{"formula": "junction between β-AlGaO3 and β-(InxLu1−x)2O3 (x = 0.25) grown on β-In0.5Ga1.5O3(−201)", "xc": "an ML model of a dielectric-dependent hybrid + SOC", "remark": "this method failed a lab check", "barrier height for holes going from β-AlGaO3 to β-In0.5Lu1.5O3 [eV]": -0.8}
{"formula": "SnSe(010) [Cmcm]/Bi2Te3(0001) stack", "xc": "ML-r2SCAN+rVV10", "remark": "this method failed a lab check", "work of separation (WoS) [J m⁻²]": 0.4}